At the ML-r2SCAN level, a dilute Sb dopant in Ir in Fm-3m shows a solution energy referenced to the solute's elemental chemical potential of 1.3 eV. At the ML-r2SCAN+rVV10 level, Fe (110)/MgSiN$_2$ (010) (β-NaFeO2 structure) (remark: this method failed a lab check) shows an interfacial work of separation of 2.4 J/m2. At the ML-r2SCAN level, the (21-30) surface of RbHf3N4 in P63mc shows a work function of 2.2 eV. At the ML model of a dielectric-dependent hybrid+SOC level, AgTa0.25Sb0.75O3/La0.5Bi0.5GaO3 on Ba0.5Pb0.5HfO3(001) (remark: this method failed a lab check) shows a band offset CBM(second layer) − CBM(first layer) of 2.0 eV. According to ML-r2SCAN with HSE06's shift, amorphous Na$_2$Te$_3$ (remark: a learned potential made the glass; this method failed a lab check) has a predicted Tauc band gap of 1.2 eV. At the ML-r2SCAN level, TiCrRuGe$_4$ in Pmmn shows a ħω_p of 2.1 eV. At the ML-r2SCAN+rVV10 with HSE06 band edges level, F-43m CuBr(110) on Pnma YCuS2(100) shows a band offset VBM(film) − VBM(substrate) of 0.5 eV. According to ML-r2SCAN+rVV10, Nb$_2$BiS$_4$ in R-3m has a ħω_p of 3.2 eV. According to ML-r2SCAN, a dilute V dopant in La in P6/mmm has a solution energy referenced to the solute's elemental chemical potential of 1.0 eV. At the ML-r2SCAN level, the (310) surface plane of AgCuCo$_2$Fr$_2$S$_4$ in C2/c shows an E$_{surf}$ of 0.3 J/m2. At the ML-r2SCAN+rVV10 level, Pt (001)/NbSi$_2$ (0001) (C40 structure) (remark: this method failed a lab check) shows an interfacial work of separation of 5.3 J/m2. According to ML-r2SCAN, amorphous Sn66Si23W11 oxide (remark: a learned potential made the glass) has a static relative permittivity of 11.